ML-HSE06 predicts that Al21.5Si16.2O57.3N5 glass (remark: a learned potential made the glass) has a predicted gap with tail states of 4.9 eV.
ML-r2SCAN predicts that the a-ZrO2/crystalline Ta3Mo interface (remark: a learned potential made the glass; this method failed a lab check) has an effective work function of 3.7 eV.
ML-r²SCAN+rVV10 gives the hexagonal WC(10-10)/rhombohedral Bi(0001) interface (remark: this method failed a lab check) a work of separation of 1.0 J/m².
ML-PBEsol gives Rh4SbTe3 (No. 8) a shear modulus of 48 GPa.
ML-r²SCAN+rVV10 gives a (100) slab of Cd4PS2Cl (No. 82) an ionization energy of 5.9 eV.
ML-r²SCAN+rVV10 gives C9H16DyNaO9 (No. 2) an energy of formation of -0.9 eV/atom.
ML-r²SCAN+rVV10 predicts that a (011) slab of CdO (No. 62) (from the bulk band edges) has an ionization energy of 5.4 eV.
ML-r2SCAN gives Y2Si2Al (No. 127) a shear modulus of 66 GPa.
ML-HSE06+SOC predicts that the interface of Ga0.25Al0.75N with Al0.9375In0.0625N (substrate: GaN(0001)) (remark: this method failed a lab check) has a hole barrier from the first layer into the second of 0.1 eV.
ML-HSE06 gives a (11-20) slab of Ra3Ga2WO9 (No. 194) (from the bulk band edges) an ionization energy of 6.8 eV.
ML-r²SCAN+rVV10, quasi-harmonic to first order predicts that TaTi7Ge4N4 (No. 213) has a mean linear thermal expansion at 300 K by r2SCAN of 8 10⁻⁶/K.
ML-r²SCAN+rVV10 with HSE06 band edges gives Be(0001) in contact with SnO2(110) an electron barrier of -0.4 eV.